Formula; Symmetry; Functional; Predicted band gap [eV]
K2Ag4Te3; C2/m, No. 12; ML-HSE06 hybrid DFT; 0.7